crystal, functional, remark, valence offset (film less substrate) [eV]
"ScAlCO(01-12) (R-3m)/Bi4Si3O12(100) (I-43d), coincidence cell 2", ML-r²SCAN+rVV10 with HSE06 band edges, -, 2.92
TeO3(11-20) (R-3c)/Rb2TeCl6(110) (Fm-3m), ML-r²SCAN+rVV10 with HSE06 band edges, -, -2.15
Bi2S3(100) (Pnma)/YFeO3(100) (Pnma), ML-r²SCAN+rVV10 with HSE06 band edges, -, 0.82
"Ia-3 Ho2O3(110) on Fddd RuAl2(111), fit 3", ML-r²SCAN+rVV10 with HSE06 band edges, 4f levels left out, -4.55
ScCl3(0001) (R-3)/GaP(100) (F-43m), ML-r²SCAN+rVV10 with HSE06 band edges, -, -3.96
MgCl2(0001) (P-3m1)/SiSe2(010) (Ibam), ML-r²SCAN+rVV10 with HSE06 band edges, -, -2.72
ZnO(10-10) (P6_3mc)/CuAlS2(110) (I-42d), ML-r²SCAN+rVV10 with HSE06 band edges, -, -1.48
GaN(110) (F-43m)/Ta3N5(001) (Cmcm), ML-r²SCAN+rVV10 with HSE06 band edges, -, -0.22
SiGe(110) (F-43m)/CdS(10-10) (P6_3mc), ML-r²SCAN+rVV10 with HSE06 band edges, -, 1.74
GaN(11-20) (P6_3mc)/RbBr(100) (Fm-3m), ML-r²SCAN+rVV10 with HSE06 band edges, -, 1.42
Fm-3m Ar(100) on P4/nmm LaSF(001), ML-r²SCAN+rVV10 with HSE06 band edges, -, -4.25
P212121 KAs(001) on F-43m GaAs(100), ML-r²SCAN+rVV10 with HSE06 band edges, -, 0.10
CaSnF6(11-20) (R-3)/CaCrO4(110) (I4_1/amd), ML-r²SCAN+rVV10 with HSE06 band edges, -, -2.50
FeSe2(101) (Pnnm)/B6As(10-11) (R-3m), ML-r²SCAN+rVV10 with HSE06 band edges, -, 1.11
Si2N2O(110) (Cmc2_1)/AgScSe2(0001) (P-3m1), ML-r²SCAN+rVV10 with HSE06 band edges, -, -1.89
BaBr2(100) (Pnma)/AgAlO2(10-10) (P6_3/mmc), ML-r²SCAN+rVV10 with HSE06 band edges, -, -0.74
Ama2 Sr2GeSe4(010) on Fm-3m Na2S(110), ML-r²SCAN+rVV10 with HSE06 band edges, -, 0.34
NaCl(100) (Fm-3m)/Ag2SeO4(001) (Fddd), ML-r²SCAN+rVV10 with HSE06 band edges, -, -1.13
RbNdS2(10-14) (R-3m)/AgAlS2(103) (I-42d), ML-r²SCAN+rVV10 with HSE06 band edges, 4f levels left out, 0.10
CdSe(10-10) (P6_3mc)/AgI(110) (F-43m), ML-r²SCAN+rVV10 with HSE06 band edges, -, -0.17
GaN(10-10) (P6_3mc)/TbVO4(110) (I4_1/amd), ML-r²SCAN+rVV10 with HSE06 band edges, 4f levels left out, 2.38
Fm-3m BaTe(100) on Pnma SrZrO3(010), ML-r²SCAN+rVV10 with HSE06 band edges, -, 2.89
"Ca2ZnN2(001) (I4/mmm)/HfGeO4(112) (I4_1/a), coincidence cell 4", ML-r²SCAN+rVV10 with HSE06 band edges, -, 3.35
LiRhO2(10-14) (R-3m)/LiF(100) (Fm-3m), ML-r²SCAN+rVV10 with HSE06 band edges, -, 4.47